Estimated by a model fitted to DFT

{"compound": "P4/mmm TiAl(001) on Pm-3m Pd3Sn(100)", "method": "ML-estimated r2SCAN+rVV10", "separation work [J/m^2]": 5.54}
{"compound": "rhombohedral B6P(01-12) covered by monoclinic MnPS3(001)", "method": "ML-estimated r2SCAN+rVV10", "separation work [J/m^2]": 1.06}
{"compound": "tetragonal La2O2Te(101) covered by tetragonal CuInSe2(110)", "method": "ML-estimated r2SCAN+rVV10", "separation work [J/m^2]": 0.47}
{"compound": "orthorhombic AgCuS(010) covered by tetragonal Sr3Ti2O7(001)", "method": "ML-estimated r2SCAN+rVV10", "separation work [J/m^2]": 0.37}
{"compound": "tetragonal InPS4(100) covered by orthorhombic LaGaO3(110)", "method": "ML-estimated r2SCAN+rVV10", "separation work [J/m^2]": 1.08}
{"compound": "film of Pd(001) on VSi2(11−21)", "method": "ML-estimated r2SCAN+rVV10", "remark": "this method has passed no lab check, and failed one on pairs that react", "ideal work of separation (W_sep) [J/m^2]": 4.34}
{"compound": "cubic spinel ZnAl2S4(111) covered by rhombohedral KSmS2(0001)", "method": "ML-estimated r2SCAN+rVV10", "separation work [J/m^2]": 0.92}
{"compound": "tetragonal RuIn3(101) covered by hexagonal Tc(0001)", "method": "ML-estimated r2SCAN+rVV10", "remark": "this method failed a lab check: work of separation", "separation work [J/m^2]": 2.85}
{"compound": "film of Ba(110) on N-terminated tungsten carbide-type TaN(0001)", "method": "ML-estimated r2SCAN+rVV10", "remark": "this method has passed no lab check, and failed one on pairs that react", "ideal work of separation (W_sep) [J/m^2]": 3.59}
{"compound": "hexagonal BaAgP(0001) covered by MgCu2-type HfMo2(111)", "method": "ML-estimated r2SCAN+rVV10", "remark": "this method failed a lab check: work of separation", "separation work [J/m^2]": 1.71}
{"compound": "cubic KZnF3(100) covered by rhombohedral RbHoSe2(11-20)", "method": "ML-estimated r2SCAN+rVV10", "separation work [J/m^2]": 0.89}
{"compound": "Fm-3m Ag(100) on I4/mmm Pt2Si(112)", "method": "ML-estimated r2SCAN+rVV10", "separation work [J/m^2]": 2.38}
{"compound": "tetragonal NbTe4(110) covered by body-centered cubic W(110)", "method": "ML-estimated r2SCAN+rVV10", "separation work [J/m^2]": 2.19}
{"compound": "film of Zn(0001) on Pd-terminated PdCoO2(0001)", "method": "ML-estimated r2SCAN+rVV10", "remark": "this method has passed no lab check, and failed one on pairs that react", "ideal work of separation (W_sep) [J/m^2]": 3.73}
{"compound": "anticotunnite Cs2S(101) covered by tetragonal ZnF2(101)", "method": "ML-estimated r2SCAN+rVV10", "separation work [J/m^2]": 0.51}
{"compound": "Pm-3m TbZn(100) on Pnma TiSi(110)", "method": "ML-estimated r2SCAN+rVV10", "separation work [J/m^2]": 3.01}
{"compound": "B2 NdCd(111) covered by rhombohedral Bi(01-12)", "method": "ML-estimated r2SCAN+rVV10", "separation work [J/m^2]": 1.7}
{"compound": "P-3m1 TiTe2(0001) on I-42d CuPN2(100)", "method": "ML-estimated r2SCAN+rVV10", "remark": "this method failed a lab check: work of separation", "separation work [J/m^2]": 0.58}
{"compound": "cubic GaP(111)B covered by cubic Ge(111)", "method": "ML-estimated r2SCAN+rVV10", "separation work [J/m^2]": 1.89}
{"compound": "hexagonal Na3P(0001) covered by hexagonal Hf(0001)", "method": "ML-estimated r2SCAN+rVV10", "remark": "this method failed a lab check: work of separation", "separation work [J/m^2]": 0.89}
{"compound": "I41/amd Sn(110) on Pm-3m Ti3InN(110)", "method": "ML-estimated r2SCAN+rVV10", "separation work [J/m^2]": 3.39}
{"compound": "tetragonal TiAl(101) covered by orthorhombic CuSe2(010)", "method": "ML-estimated r2SCAN+rVV10", "separation work [J/m^2]": 2.12}
{"compound": "I4/mmm Ba2HfS4(001) on Pnma Ca2Si(001)", "method": "ML-estimated r2SCAN+rVV10", "separation work [J/m^2]": 0.85}
{"compound": "tetragonal Hf3Ge2(110) covered by Mn5Si3-type Ti5Si3(0001)", "method": "ML-estimated r2SCAN+rVV10", "separation work [J/m^2]": 3.49}